Surrogate-model predictions

strontium(001) deposited on B-terminated aluminium diboride-structured aluminum diboride (0001) by estimated r²SCAN+rVV10 (remark: this method has passed no lab check, and failed one on pairs that react) -> work of separation 2.42 J/m²
aluminum(111) grown on thallium bismuth sulfide (0001) by estimated r²SCAN+rVV10 (remark: this method failed a lab check: work of separation) -> work of separation 0.36 J/m²
Ir<sub>2</sub>Si(100) grown on thulium oxyiodide (001) by estimated r²SCAN+rVV10 (remark: this method failed a lab check: work of separation) -> work of separation 0.91 J/m²
Pnma LaYO3(100) on R-3m KErS2(10-14) by estimated r²SCAN+rVV10 -> work of separation 0.94 J/m²
Fm-3m ScB12(111) on R-3c LaAlO3(0001) by estimated r²SCAN+rVV10 (remark: this method failed a lab check: work of separation) -> work of separation 1.72 J/m²
P63/mmc Cd(10-10) on Pm-3m ThTe(110) by estimated r²SCAN+rVV10 -> work of separation 1.31 J/m²
chromium dioxide (110) grown on copper aluminum diselenide (101) by estimated r²SCAN+rVV10 (remark: this method failed a lab check: work of separation) -> work of separation 1.52 J/m²
potassium(110) deposited on C40-structured tantalum disilicide (0001) by estimated r²SCAN+rVV10 (remark: this method has passed no lab check, and failed one on pairs that react) -> work of separation 0.97 J/m²